About these data: all values are estimated by a machine-learned model of the named method and are neither calculated nor measured. Some random noise has been added.

The entry for CoAl(110) deposited over S at a dose of 1.9e14 cm^-2 on MgO(001) (rock salt structure) (remark: not checked against measurements) records the ML-predicted r2SCAN relaxed work of separation (cost per unit area of detaching the film, with the impurity on the more favourable face) as 0.1 J/m2.
The ML-predicted r2SCAN+rVV10 interfacial work of separation (both surfaces relaxed, impurity retained by the one that binds it more strongly) for the Al3Sc(111)/4H-type SiC(11-20) interface after the addition of 4.7 atoms of Cr per square nanometre (remark: this method failed its lab check) is about 3.0 J/m2.
Turning to a pair of adjacent defects in germanium comprising P on the Ge sublattice and the Al interstitial, the ML-predicted HSE06 binding energy (neutral pair relative to its separate neutral parts, positive if bound) amounts to about 0.8 eV.
Our ML-predicted r2SCAN+rVV10 estimate of the interfacial work of separation (both surfaces relaxed, impurity retained by the one that binds it more strongly) for the Fe(110)/TiN(001) (rock salt structure) interface with 5.6 atoms of Si per square nanometre (remark: this method has passed no lab check, and failed one on pairs that react) is 2.0 J/m².
Next is a defect pair in SiGe with a single Zn atom replacing Si next to Pt at an interstitial site (remark: all defects neutral), where ML-predicted HSE06 puts the defect-defect binding energy at 1.7 eV.
This section concerns the nearest-neighbour pair of N at a site normally held by O and interstitial Cu in La2O3 (remark: all defects neutral), whose defect-pair binding energy in ML-predicted HSE06 is 3.6 eV.
The ML-predicted r2SCAN+rVV10 prediction for the interfacial work of separation of an overlayer of In(101) on ζ-Fe2N-type Mo2C(111) with 11.2 H atoms per square nanometre at the buried interface (remark: this method has passed no lab check, and failed one on pairs that react) is 1.1 J/m².
Within the ML-predicted HSE06 approximation, the pair binding energy (energy of the isolated neutral defects minus that of the neutral pair) for W on the Ti sublattice directly beside As at a site normally held by Ti in rutile TiO2 takes the value about 2.0 eV.
Applied to the nearest-neighbour pair of the Sn_C substitutional defect and Mn on a host lattice site in diamond (remark: all defects neutral), ML-predicted HSE06 gives the defect-defect binding energy as about 2.01 eV.
Checked the ML-predicted r2SCAN segregation energy (energy change on moving the dopant from inside the semiconductor to its most stable interface site) for the Ni3Sb/Si(111) interface with an interstitial W atom (remark: an idealized interface) and got -2.5 eV.
ML-predicted r2SCAN relaxed work of separation for Ni(111) on delafossite-type PtCoO2(01-12) with Cl at a coverage of 0.38 ML trapped beneath the film (remark: not checked against measurements): 0.23 J/m².
